Provenance: each value below was estimated by a machine-learned model emulating the named method, and none was calculated or measured. Some random noise has been added.

Note that the ML-HSE06 pairing energy for neutral defects (positive if bound) for the (Li_B–Ni_B) defect complex in BN (#216) is about 0.60 eV.
For a bismuth substitutional on sulfur next to a cadmium substitutional on zinc in cubic ZnS, the E_bind for neutral defects (> 0 is attractive) at the ML-HSE06 level of theory is 0.5 eV.
With the ML-HSE06 functional, the association energy (neutral pair from neutral constituents, energy cost of separating the pair) for the complex formed by a substitutional Si impurity at the Se site and H in an interstitial position in ZnSe works out to 3.1 eV.
The binding energy (positive if they attract) (between neutral defects) for the C-Au pair (C_W–Au_i) in 2H-tungsten disulphide (P6_3/mmc), according to ML-HSE06, is 1.37 eV.
This section concerns the Zr interstitial neighboring P on the O site in C-type Sc$_2$O$_3$, whose binding energy (positive if they attract) (between neutral defects) in ML-HSE06 is 4.8 eV.
Turning to a complex of B in an interstitial position and Au in an interstitial position in hafnon (HfSiO4), the ML-HSE06 binding energy (positive if they attract) (between neutral defects) amounts to 3.3 eV.
What does ML-HSE06 give for the pair binding energy (neutral pair from neutral constituents, positive if bound) of B in an interstitial position adjacent to an In substitutional on Ga in beta-Ga2O3? about 0.3 eV.
In the ML-HSE06 description of the N_O–Pt_Sr pair in tetragonal SrTiO3 (I4/mcm), the complex binding energy (neutral pair from neutral constituents, > 0 is attractive) is about 2.3 eV.
ML-HSE06 puts the pair binding energy for neutral defects (positive means attraction) for the silicon-aluminum pair (Si_O–Al_Ti) in anatase titania at 0.55 eV.
For a system consisting of the Cr_i–H_i center in 2H-tungsten diselenide, the ML-HSE06 E_bind (neutral defects, positive if bound) is 0.6 eV.
For reference, the ML-HSE06 binding energy of the complex (neutral pair from neutral constituents, positive means attraction) for La on Ga's site next to Si on O's site in InGaZnO4 (P2/m, an ordered alloy) is 0.56 eV.
Method: ML-HSE06; property: E_bind (positive = bound) for neutral pair from neutral constituents; structure: the (Mo_Al–Al_i) defect complex in rhombohedral LaAlO3 (#167); value: about 1.7 eV.
The short answer is that the ML-HSE06 binding energy (positive if they attract) (between neutral defects) for the Mo interstitial adjacent to a B self-interstitial in BN (F-43m) is about 1.89 eV.
Turning to a Ge_Al-Sc_Al pair in AlAs, the ML-HSE06 complex binding energy for neutral pair from neutral constituents (positive if bound) amounts to 0.41 eV.
As for a Pt interstitial paired with a vanadium interstitial in 3C-carborundum (F-43m), the pair binding energy (energy released on pairing) for neutral defects with ML-HSE06 comes out at 2.2 eV.
With the ML-HSE06 functional, the binding energy (positive if they attract) (between neutral defects) for the Mo_i–Na_i center in tetragonal TiSrO3 (I4/mcm) works out to about 1.21 eV.
